ML estimates for materials that may not exist:

We ran ML-r2SCAN on orthorhombic BaCa2S3 (space group Immm, #71) (at 300 K) and found that its isotopically pure lattice thermal conductivity is 5.0 W/(m K).
When monoclinic As4Be2CaGe9N2 (space group P21, #4) (temperature: 300) is calculated with ML-r2SCAN, the mean lattice thermal conductivity with one isotope of each element at 300 K by the Boltzmann equation in r2SCAN is 6.8 W/(m K).